# Neural-network predictions for materials that may not exist

Formula	Space group	Functional	Reflectivity for light of wavelength 650 nm [%]
TbRu2Si2	I4/mmm, tetragonal	ML-r2SCAN meta-GGA	46.0